Estimates for ideal, clean interfaces

| formula | functional | remark | result |
|---|---|---|---|
| TaB2(0001)/Mg4Ta2O9(0001) stack | ML-predicted r2SCAN+rVV10 | this method failed a lab check: work of separation | work per unit area to separate the interface into two free surfaces 2.24 J m-2 |
| Cmc21 ZrGeTe4(010) on Pm-3m Ca3SnO(110) | ML-predicted r2SCAN+rVV10 | - | work per unit area to separate the interface into two free surfaces 0.93 J m-2 |
| cubic C(110)/Si2N2O(110) stack | ML-predicted r2SCAN+rVV10 | - | work per unit area to separate the interface into two free surfaces 2.68 J m-2 |
| Mo(110) deposited on Ti-terminated Ti2SC(0001) | ML-predicted r2SCAN+rVV10 | this method has passed no lab check, and failed one on pairs that react | reversible work per unit area to separate the interface into two free surfaces 4.63 J m-2 |
| Pm-3m LaCd(111) on P63mc AlN(11-20) | ML-predicted r2SCAN+rVV10 | this method failed a lab check: work of separation | work per unit area to separate the interface into two free surfaces 1.57 J m-2 |
| TaIr3(100)/orthorhombic BaTiO3(100) stack | ML-predicted r2SCAN+rVV10 | this method failed a lab check: work of separation | work per unit area to separate the interface into two free surfaces 3.77 J m-2 |
| ThSe(100)/RbSmS2(0001) stack | ML-predicted r2SCAN+rVV10 | this method failed a lab check: work of separation | work per unit area to separate the interface into two free surfaces 0.17 J m-2 |
| KErS2(0001)/Mg2Ge(111) stack | ML-predicted r2SCAN+rVV10 | - | work per unit area to separate the interface into two free surfaces 0.29 J m-2 |
| rhombohedral GeTe(11-20)/SrBi2O4(100) stack | ML-predicted r2SCAN+rVV10 | - | work per unit area to separate the interface into two free surfaces 0.34 J m-2 |
| Pm-3m ZrRu(110) on P63/mmc NbSe2(0001) | ML-predicted r2SCAN+rVV10 | - | work per unit area to separate the interface into two free surfaces 2.33 J m-2 |
| Ca(001) deposited on Nb2C(01−12) | ML-predicted r2SCAN+rVV10 | this method has passed no lab check, and failed one on pairs that react | reversible work per unit area to separate the interface into two free surfaces 1.94 J m-2 |
| P4/nmm TaMoN(001) on P63/mmc NiSb(10-10) | ML-predicted r2SCAN+rVV10 | - | work per unit area to separate the interface into two free surfaces 1.27 J m-2 |
| V(110)/cubic CdS(110) stack | ML-predicted r2SCAN+rVV10 | this method failed a lab check: work of separation | work per unit area to separate the interface into two free surfaces 2.65 J m-2 |
| Ta2Se(001)/K2PdCl4(001) stack | ML-predicted r2SCAN+rVV10 | this method failed a lab check: work of separation | work per unit area to separate the interface into two free surfaces 0.19 J m-2 |
| TaSb2(001)/ZnTiO3(10-14) stack | ML-predicted r2SCAN+rVV10 | this method failed a lab check: work of separation | work per unit area to separate the interface into two free surfaces 1.83 J m-2 |
| HfC(100)/Nb5B6(010) stack | ML-predicted r2SCAN+rVV10 | - | work per unit area to separate the interface into two free surfaces 5.53 J m-2 |
| Fm-3m PtIn2(110) on P6/mmm NbAu2(10-11) | ML-predicted r2SCAN+rVV10 | - | work per unit area to separate the interface into two free surfaces 2.56 J m-2 |
| AgGaTe2(110)/RbI(110) stack | ML-predicted r2SCAN+rVV10 | - | work per unit area to separate the interface into two free surfaces 0.23 J m-2 |
| Pnma Cs2S(100) on Pc Ag2ZnSiO4(010) | ML-predicted r2SCAN+rVV10 | - | work per unit area to separate the interface into two free surfaces 0.51 J m-2 |
| LaPt2(111)/CaAg(001) stack | ML-predicted r2SCAN+rVV10 | - | work per unit area to separate the interface into two free surfaces 1.86 J m-2 |
| ZrB12(100)/TaN(10-10) (P-62m) stack | ML-predicted r2SCAN+rVV10 | - | work per unit area to separate the interface into two free surfaces 4.17 J m-2 |
| R3m KNO3(11-20) on F-43m ZnS(110) | ML-predicted r2SCAN+rVV10 | - | work per unit area to separate the interface into two free surfaces 0.31 J m-2 |
| Fm-3m Ag(110) on P6/mmm MgB2(10-11) | ML-predicted r2SCAN+rVV10 | - | work per unit area to separate the interface into two free surfaces 1.85 J m-2 |
| Pmmn Cu3Ge(001) on Pnna GeAsSe(001) | ML-predicted r2SCAN+rVV10 | this method failed a lab check: work of separation | work per unit area to separate the interface into two free surfaces 0.63 J m-2 |